Surrogate-model predictions

According to ML-estimated HSE06, the Te-on-O substitution paired with the Na interstitial at nearest-neighbour distance in alpha-quartz SiO2 (P3221) (remark: shallow levels aren't counted) has a charge transition level (+3/+1) below the conduction band minimum of 7.26 eV. According to estimated HSE06, an extra Fe atom between lattice sites with the Te-on-O substitution as its nearest neighbour in monoclinic ZrO2 (P21/c) has a pair binding energy (Te_O(0) + Fe_i(-2) → Te_O–Fe_i(-2)) of 0.8 eV. According to ML-HSE06, Li on the Ga site next to a Lu atom occupying a Ga site in β-Ga2O3 (C2/m) (remark: shallow levels aren't counted) has a ε(0/-1) referenced to the valence band edge of 1.53 eV. At the estimated HSE06 level, the C_Al-Li_Al complex in alpha-Al2O3 (R-3c) shows a binding energy of the neutral pair of 5.2 eV. According to ML-predicted HSE06, the 1NN complex of one Cl atom in place of a host Si atom with S substituting for Si in 4H-SiC (P63mc) has a binding energy with pair and constituents neutral of 1.67 eV. According to ML-estimated HSE06, W on Hf's site next to W on Hf's site in monoclinic HfO2 has a binding energy evaluated at mid-gap of 0.09 eV. At the ML-HSE06 level, Si on the In sublattice directly beside substitutional Ga on the P site in zinc-blende InP (remark: shallow levels aren't counted) shows a transition level below conduction band (+1/0) of 0.79 eV. At the ML-estimated HSE06 level, the nearest-neighbour pair of the Hf vacancy and S on the O sublattice in HfZrO4 (Pc) (an ordered alloy) (remark: shallow levels aren't counted) shows a -2/-4 thermodynamic level (from VBM) of 3.28 eV. According to ML-HSE06, the first-neighbour pair formed by the Mg-on-Al substitution and a single Sn atom replacing Al in wurtzite AlN (remark: shallow levels aren't counted) has a ε(0/-2) above the valence band maximum of 4.96 eV. At the ML-HSE06 level, Ba on Ga's site next to Mo on Ga's site in α-GaN (remark: shallow levels aren't counted) shows a transition level for +1/0 relative to the VBM of 2.04 eV. According to ML-predicted HSE06, O in place of one Si atom beside Au in place of one Si atom in silicon has a charge-neutral pair binding energy of 2.1 eV. According to surrogate HSE06, the S_O-Zn_Sn complex in rutile SnO2 (P42/mnm) (remark: shallow levels aren't counted) has a +5/+4 level relative to the VBM of 0.51 eV. According to ML-predicted HSE06, interstitial Ni as a nearest neighbour of Pd at a site normally held by Si in SiGe, ordered as zinc blende (the real alloy is random) (remark: shallow levels aren't counted) has a transition level above valence band (+1/0) of 0.06 eV. At the surrogate HSE06 level, the C_Se-V_Se pair with charge -2 in ZnSe (F-43m) (zinc-blende) shows a diffusion barrier of 2.35 eV.